Machine-learning estimates, not calculations

Task: estimate the ML-r²SCAN+rVV10 result for Cc copper germanium sulfide (010)/P3_121 tellurium(10-10).
Answer: interfacial work of separation 0.32 J m⁻²

Q: What does ML-r²SCAN+rVV10 give for R-3m bismuth(01-12)/P3_121 beryllium fluoride (10-11) (remark: this method failed a lab check: work of separation)?
A: The interfacial work of separation is 0.3 J m⁻².

Q: What does ML-r²SCAN+rVV10 give for Pn-3m cuprous oxide (111)/Fm-3m calcium selenide (100)?
A: The interfacial work of separation is 1.06 J m⁻².

Q: What does ML-r²SCAN+rVV10 give for P6_3/mmc titanium silicon carbide (0001)/I-42m copper tungsten sulfide (001) (remark: this method failed a lab check: work of separation)?
A: The interfacial work of separation is 2.71 J m⁻².

Q: What does ML-r²SCAN+rVV10 give for Pm-3n V3Sb(100)/P6/mmm tantalum diboride (10-12)?
A: The interfacial work of separation is 4.16 J m⁻².

Task: estimate the ML-r²SCAN+rVV10 result for P6_3/mmc zirconium(0001)/I4/mcm Pt3Ge(211).
Answer: interfacial work of separation 4.91 J m⁻²

Q: What does ML-r²SCAN+rVV10 give for Pm-3m TiTc(100)/Pm-3m YMg(110)?
A: The interfacial work of separation is 3.57 J m⁻².

Q: What does ML-r²SCAN+rVV10 give for Pm-3m SmRh(111)/P6/mmm tantalum diboride (10-11)?
A: The interfacial work of separation is 3.17 J m⁻².

Q: What does ML-r²SCAN+rVV10 give for Fm-3m Ag(100) on P42/mnm Ti2N(111)?
A: The interfacial work of separation is 2.87 J m⁻².

Task: estimate the ML-r²SCAN+rVV10 result for Pnma TiSi(110) on P4132 Nb3Al2C(110).
Answer: interfacial work of separation 3.8 J m⁻²

Task: estimate the ML-r²SCAN+rVV10 result for Ru(0001) on YOF(0001) (rhombohedral oxyfluoride structure) (remark: this method failed a lab check: a work of adhesion's change between two substrates).
Answer: interfacial work of separation 0.65 J m⁻²

Q: What does ML-r²SCAN+rVV10 give for Fd-3m YPt2(100)/Pm-3m cobalt aluminide (110)?
A: The interfacial work of separation is 3.26 J m⁻².

Task: estimate the ML-r²SCAN+rVV10 result for a calcium(001)/cubic perovskite-structured strontium molybdate(IV) (110) stack (remark: this method has passed no lab check, and failed one on pairs that react).
Answer: interfacial work of separation 1.68 J m⁻²

Q: What does ML-r²SCAN+rVV10 give for Cmcm YGe(010)/P6_3/mmc vanadium aluminum carbide (0001)?
A: The interfacial work of separation is 3.65 J m⁻².

Task: estimate the ML-r²SCAN+rVV10 result for P6/mmm NbB2(10-11) on R3m GeTe(11-20) (remark: this method failed a lab check: work of separation).
Answer: interfacial work of separation 1.32 J m⁻²

Q: What does ML-r²SCAN+rVV10 give for P63/mcm Zr5Ge3(10-10) on P4mm BaTiO3(110) (remark: this method failed a lab check: work of separation)?
A: The interfacial work of separation is 2.58 J m⁻².